Estimates, from a fitted model

# ML-estimated heat of formation [eV/atom]; ML-estimated Vickers hardness [GPa]; ML-estimated incompressibility [GPa]
Cs3P, -0.39, 0.64, 14
NbCo2Hg, -0.06, 5.5, 180
ScCo2Si, -0.68, 10.8, 160
C0.99B0.01, -0.02, 93, 420
R-3c CoCl3, -0.9, 1.82, 28
Cr2Ir, -0.10, 7.4, 260
CoPt2C, 0.05, 5.6, 260
B2C9N14, 0.26, 3.96, 23
CaNi, -0.10, 1.79, 49
TiAlRh2, -1.0, 8.3, 210
TeS2, 0.00, 0.96, 16
Ba2CeGd2O7, -3.6, 6.6, 100
SrNi5, -0.09, 3.68, 120
Ni2As, -0.29, 3.34, 170
Sb3Mo4, -0.09, 6.0, 120
Cs6Li3Er3Nb2Cl28, -2.2, 1.03, 16